Task: estimate the ML-hybrid DFT (HSE06) result for Si2B11As (space group P21).
Answer: electronic dielectric constant 7.85